Surrogate-model predictions for possibly hypothetical materials:

[ML-DFT-r2SCAN] Be2OS (space group Pba2, orthorhombic), T = 300 K: lattice thermal conductivity (c) = 63 W/(m K)